NaCuSnTeSe [Pnma], tellurium vacancy by ML-r²SCAN+rVV10 with HSE06 band edges (remark: further charges may be stable) → (0/-) level relative to the valence band maximum 0.78 eV
BaCu2GeS4 [P3121], K on Ba's site by ML-r²SCAN with HSE06 band edges (remark: further charges may be stable) → (0/-) level relative to the valence band maximum 0.13 eV
gallium niobate [C2/m], magnesium on the gallium site by ML-DD-RSH-CAM (remark: further charges may be stable) → (0/-) level relative to the valence band maximum 1.89 eV
cubic zirconium molybdate [P213], niobium on the zirconium site by ML-r²SCAN with HSE06 band edges (remark: further charges may be stable) → (0/-) level relative to the valence band maximum 4.26 eV